Predictions of a model fitted to DFT for materials that may not exist.

We ran ML-r2SCAN+rVV10 on amorphous Si$_{0.56}$Ca$_{0.39}$Al$_{0.05}$O$_{0.62}$N$_{0.64}$ (remark: a learned potential made the glass) and found that its formation energy E$_f$ is -2.20 eV per atom.
When amorphous Ga$_{42}$As$_{14}$Te$_{32}$S$_{12}$ (at.%) is calculated with ML-r2SCAN+rVV10 (remark: a learned potential made the glass), the formation energy E$_f$ is -0.32 eV per atom.
We ran ML-r2SCAN+rVV10 on amorphous Si$_{0.81}$Mg$_{0.19}$O$_{0.92}$N$_{0.59}$ (remark: a learned potential made the glass) and found that its formation energy E$_f$ is -2.16 eV per atom.
When amorphous Sn20Se80 is calculated with ML-r2SCAN+rVV10 (remark: a learned potential made the glass), the formation energy E$_f$ is -0.12 eV per atom.
When amorphous Sb36Se52Te12 is calculated with ML-r2SCAN+rVV10 (remark: a learned potential made the glass), the formation energy E$_f$ is -0.14 eV per atom.
When amorphous Ge$_{12}$Si$_{24}$Te$_{38}$S$_{26}$ (at.%) is calculated with ML-r2SCAN+rVV10 (remark: a learned potential made the glass), the formation energy E$_f$ is -0.21 eV per atom.
When amorphous Cu$_{38}$Fe$_{20}$Pb$_{10}$B$_{32}$ (at.%) is calculated with ML-r²SCAN (remark: a learned potential made the glass), the formation energy E$_f$ is 0.17 eV per atom.
When amorphous Al56Hf25Ni19 oxide is calculated with ML-r2SCAN+rVV10 (remark: a learned potential made the glass), the formation energy E$_f$ is -3.18 eV per atom.
We ran ML-r2SCAN+rVV10 on amorphous Ga$_{29}$As$_{39}$P$_8$Se$_{24}$ (at.%) (remark: a learned potential made the glass) and found that its formation energy E$_f$ is -0.28 eV per atom.
We ran ML-r2SCAN+rVV10 on amorphous (Al$_2$O$_3$)$_{0.626}$(ZrO$_2$)$_{0.26}$(SiO$_2$)$_{0.114}$ (remark: a learned potential made the glass) and found that its formation energy E$_f$ is -3.28 eV per atom.
When amorphous Si$_{56}$H$_{44}$ (1.790 g/cc) is calculated with ML-r2SCAN+rVV10 (remark: a learned potential made the glass), the formation energy E$_f$ is 0.17 eV per atom.
We ran ML-r2SCAN+rVV10 on amorphous Ge$_6$Se$_{53}$S$_{41}$ (at.%) (remark: a learned potential made the glass) and found that its formation energy E$_f$ is 0.06 eV per atom.
We ran ML-r2SCAN+rVV10 on amorphous Ge$_{52}$As$_{25}$S$_{23}$ (at.%) (remark: a learned potential made the glass) and found that its formation energy E$_f$ is 0.00 eV per atom.
When amorphous (Al$_2$O$_3$)$_{0.379}$(TeO$_2$)$_{0.621}$ is calculated with ML-r2SCAN+rVV10 (remark: a learned potential made the glass), the formation energy E$_f$ is -2.15 eV per atom.
When amorphous (ZrO$_2$)$_{0.466}$(SiO$_2$)$_{0.398}$(B$_2$O$_3$)$_{0.136}$ is calculated with ML-r2SCAN+rVV10 (remark: a learned potential made the glass), the formation energy E$_f$ is -3.12 eV per atom.
We ran ML-r2SCAN+rVV10 on amorphous As33Sb12Ge20S35 (remark: a learned potential made the glass) and found that its formation energy E$_f$ is -0.06 eV per atom.
We ran ML-r2SCAN+rVV10 on amorphous (SiO$_2$)$_{0.75}$(P$_2$O$_5$)$_{0.113}$(B$_2$O$_3$)$_{0.069}$(Li$_2$O)$_{0.069}$ (remark: a learned potential made the glass) and found that its formation energy E$_f$ is -2.76 eV per atom.
We ran ML-r2SCAN+rVV10 on amorphous (Nb$_2$O$_5$)$_{0.25}$(Ta$_2$O$_5$)$_{0.221}$(SiO$_2$)$_{0.441}$(TiO$_2$)$_{0.088}$ (remark: a learned potential made the glass) and found that its formation energy E$_f$ is -2.95 eV per atom.
When amorphous (HfO$_2$)$_{0.426}$(SrO)$_{0.273}$(ZrO$_2$)$_{0.208}$(Al$_2$O$_3$)$_{0.093}$ is calculated with ML-r2SCAN+rVV10 (remark: a learned potential made the glass), the formation energy E$_f$ is -3.56 eV per atom.
We ran ML-r2SCAN+rVV10 on amorphous (K$_2$O)$_{0.481}$(TiO$_2$)$_{0.519}$ (remark: a learned potential made the glass) and found that its formation energy E$_f$ is -2.64 eV per atom.
We ran ML-r2SCAN+rVV10 on amorphous Sn$_{15}$As$_{19}$Se$_{66}$ (at.%) (remark: a learned potential made the glass) and found that its formation energy E$_f$ is -0.14 eV per atom.
When amorphous Zn68As20Mo12 oxide is calculated with ML-r2SCAN+rVV10 (remark: a learned potential made the glass), the formation energy E$_f$ is -1.74 eV per atom.
We ran ML-r2SCAN+rVV10 on amorphous In$_{43}$Te$_{25}$Se$_{32}$ (at.%) (remark: a learned potential made the glass) and found that its formation energy E$_f$ is -0.44 eV per atom.
When amorphous Ni$_{66}$Hf$_{34}$ (at.%) is calculated with ML-r²SCAN (remark: a learned potential made the glass), the formation energy E$_f$ is -0.37 eV per atom.